Machine-learning estimates, not calculations

F-43m InAs(110) on P63/mmc BaAgP(10-12) | ML-predicted r2SCAN+rVV10 | work of separation 1.11 J m⁻²
P6/mmm TaB2(0001) on P-3m1 BaMg2Sb2(0001) | ML-predicted r2SCAN+rVV10 (remark: this method failed a lab check: work of separation) | work of separation 2.16 J m⁻²
hexagonal WN(10$\bar{1}$0) deposited on cubic ZnGa$_{2}$O$_{4}$(100) | ML-predicted r2SCAN+rVV10 (remark: this method failed a lab check: work of separation) | work of separation 1.86 J m⁻²
fcc Cu(110) deposited on orthorhombic inverse perovskite Sr$_{3}$SiO(001) | ML-predicted r2SCAN+rVV10 (remark: this method failed a lab check: work of separation) | work of separation 1.52 J m⁻²
tetragonal MoO$_{2}$(101) deposited on rhombohedral ZnSnF$_{6}$(01$\bar{1}$2) | ML-predicted r2SCAN+rVV10 (remark: this method failed a lab check: work of separation) | work of separation 1.16 J m⁻²
Im-3m Mo(110) on Pnnm OsSb2(010) | ML-predicted r2SCAN+rVV10 (remark: this method failed a lab check: work of separation) | work of separation 3.09 J m⁻²
Fm-3m Co(111) on Immm CsS(010) | ML-predicted r2SCAN+rVV10 (remark: this method failed a lab check: work of separation) | work of separation 1.05 J m⁻²
P63/mmc Pr(0001) on P-3m1 TiSe2(0001) | ML-predicted r2SCAN+rVV10 | work of separation 2.51 J m⁻²